# Neural-network predictions for known or invented materials

ML-r2SCAN+rVV10 run on monolayer HfS2 on Hf(0001) finished: ideal work of separation (unrelaxed) = 2.71 J m-2
ML-r2SCAN+rVV10 run on single-layer BiOBr contacted by 1T-TaSe2 finished: ideal work of separation (unrelaxed) = 0.23 J m-2
ML-r2SCAN+rVV10 run on single-layer antimonene contacted by Tl(0001) finished: ideal work of separation (unrelaxed) = 0.49 J m-2
ML-r2SCAN+rVV10 run on single-layer PtSe2 contacted by VN(100) finished: ideal work of separation (unrelaxed) = 0.81 J m-2
ML-r2SCAN+rVV10 run on single-layer WSSe (S side down) contacted by ZrSiTe finished: ideal work of separation (unrelaxed) = 0.28 J m-2
ML-r2SCAN+rVV10 run on single-layer WSi2N4 contacted by RuO2(110) finished: ideal work of separation (unrelaxed) = 0.41 J m-2
ML-r2SCAN+rVV10 run on monolayer α-In2Se3 (tetrahedral In down) on Pb(111) finished: ideal work of separation (unrelaxed) = 0.33 J m-2
ML-r2SCAN+rVV10 run on single-layer BiOBr contacted by ZrTe2 finished: ideal work of separation (unrelaxed) = 0.21 J m-2